Surrogate-model predictions

CoSi2(111) covered by K(110) by ML-r²SCAN+rVV10 (remark: this method has passed no lab check, and failed one on pairs that react) → work of separation 1.28 J/m²
Im-3m W(110) on Pm-3m LuPd(100) by ML-r²SCAN+rVV10 → work of separation 3.72 J/m²
Fd-3m ZrW2(100) on Fm-3m CaO(100) by ML-r²SCAN+rVV10 (remark: this method failed a lab check: work of separation) → work of separation 1.43 J/m²
GaAs(100)/SrHfO3(101) junction by ML-r²SCAN+rVV10 → work of separation 1.26 J/m²
Li(110) on ScB2(10−11) (aluminium diboride structure) by ML-r²SCAN+rVV10 (remark: this method has passed no lab check, and failed one on pairs that react) → work of separation 1.89 J/m²
P63/mmc Cd(0001) on R32 Ni3S2(10-11) by ML-r²SCAN+rVV10 → work of separation 0.97 J/m²
P42/mnm TaO2(101) on P63/mmc BaAgSb(0001) by ML-r²SCAN+rVV10 (remark: this method failed a lab check: work of separation) → work of separation 0.48 J/m²
LaRu2(100)/HoHg(110) junction by ML-r²SCAN+rVV10 → work of separation 2.86 J/m²
As(0001)/Zr(0001) junction by ML-r²SCAN+rVV10 → work of separation 1.99 J/m²
RuB2(001)/BaCO3(100) junction by ML-r²SCAN+rVV10 (remark: this method failed a lab check: work of separation) → work of separation 0.97 J/m²
Pb(001) on LaGaO3(120) (orthorhombic perovskite structure) by ML-r²SCAN+rVV10 (remark: this method failed a lab check: a work of adhesion's change between two substrates) → work of separation 0.53 J/m²
CuScO2(11-20)/SrTiO3(100) junction by ML-r²SCAN+rVV10 → work of separation 1.57 J/m²
P-3m1 Ta2C(10-10) on I4/mcm CuAl2(211) by ML-r²SCAN+rVV10 → work of separation 3.99 J/m²
PrMg(100)/CoGa(110) junction by ML-r²SCAN+rVV10 → work of separation 2.72 J/m²
V-ended V2AlC(0001) covered by Cr(110) by ML-r²SCAN+rVV10 (remark: this method has passed no lab check, and failed one on pairs that react) → work of separation 5.16 J/m²
P63mc GaN(10-10) on Fm-3m SrSe(100) by ML-r²SCAN+rVV10 → work of separation 0.75 J/m²
cubic TaN(100)/ErMg(100) junction by ML-r²SCAN+rVV10 → work of separation 2.52 J/m²
Fm-3m PtIn2(110) on P4/nmm ZrSiS(001) by ML-r²SCAN+rVV10 → work of separation 0.71 J/m²
ScPd3(111)/Co2FeGa(100) junction by ML-r²SCAN+rVV10 → work of separation 3.47 J/m²
MgSe(100)/HfSiO4(101) junction by ML-r²SCAN+rVV10 → work of separation 1.04 J/m²
NbFeSb(110)/Li2S(110) junction by ML-r²SCAN+rVV10 → work of separation 1.42 J/m²
P63/mmc Pt2B(0001) on R-3m Ba3P2O8(0001) by ML-r²SCAN+rVV10 (remark: this method failed a lab check: work of separation) → work of separation 0.56 J/m²
XeF3(11-1)/MgO(100) junction by ML-r²SCAN+rVV10 → work of separation 0.94 J/m²
hexagonal YSi2(10-10)/DyH2(110) junction by ML-r²SCAN+rVV10 → work of separation 1.38 J/m²